Machine-learning estimates, not calculations

| Crystal | Space group | System | Method | Remark | Result |
|---|---|---|---|---|---|
| wurtzite GaN | P63mc | vacancy of N next to interstitial vanadium (V, which isn't a vacancy) | surrogate HSE06 | - | binding energy (EF = Ev + Eg/2, positive if bound) 0.65 eV |
| NiSi | Pnma | S migration by the vacancy mechanism, orthorhombic, on Ni's site, paired with a vacancy of Ni | ML-estimated r²SCAN | - | migration barrier 2.22 eV |
| zinc-blende SiC | - | Ge_Si–Ag_Si center | surrogate HSE06 | shallow levels aren't counted | trap level Et − Ev (2−/3−) 2.11 eV |
| bixbyite In2O3 | - | interstitial Ta diffusion, q = +2 | surrogate r²SCAN | - | migration barrier 1.72 eV |
| monoclinic HfO2 | P21/c | La_Hf–Fe_Hf center | estimated HSE06 | - | binding energy (Fe_Hf⁺ + La_Hf⁺ → (Fe_Hf-La_Hf)²⁺, positive if bound) 0.49 eV |
| tetragonal SnO | - | interstitial Co diffusion, q = +1 | ML-predicted r²SCAN | - | migration barrier 0.76 eV |
| c-Si | - | Na_i–Al_Si center | estimated HSE06 | - | binding energy (Al_Si⁻ + Na_i⁺ → (Al_Si-Na_i)⁰, positive if bound) 0.57 eV |
| zinc-blende Si0.5Ge0.5 | F-43m | Co_i–P_Si center, an ordered alloy | estimated HSE06 | - | binding energy (n-type limit, EF = Ec, positive if bound) 0.31 eV |